Machine-learning estimates, not calculations

## P63/mmc NbSe2(0001) on P42/mnm RuO2(101)
ML-predicted r2SCAN+rVV10 results
W_sep: 0.45 J/m2

## Pm-3m YbHg(110) on Pbcm TlF(100)
ML-predicted r2SCAN+rVV10 results
remark: this method failed a lab check: work of separation
W_sep: 0.8 J/m2